These calculated values have been blurred a little, so none is exact

## monoclinic HfO2 (P2_1/c), substitutional In impurity at the Hf site complexed with a Li interstitial defect (In_Hf–Li_i)
approximate HSE06 results
complex binding energy (positive means attraction) for In_Hf⁰ + Li_i⁺ -> (In_Hf-Li_i)⁺: 0.36 eV

## monoclinic ZrO2 (P21/c), Cl on O's site next to Sc on Zr's site
approximate HSE06 results
complex binding energy (positive means attraction) for Cl_O⁰ + Sc_Zr⁻ -> (Cl_O-Sc_Zr)⁻: 0.41 eV

## wurtzite GaN, substitutional Li impurity at the Ga site complexed with a substitutional S impurity at the N site (Li_Ga–S_N)
approximate HSE06 results
complex binding energy (positive means attraction) for Fermi energy at mid-gap: 1.62 eV

## wurtzite AlN (P6_3mc), substitutional Zr impurity at the Al site complexed with an Al monovacancy (Zr_Al–V_Al)
approximate HSE06 results
remark: v_Al can rearrange into a lower defect
complex binding energy (positive means attraction) for Fermi energy at mid-gap: 1.99 eV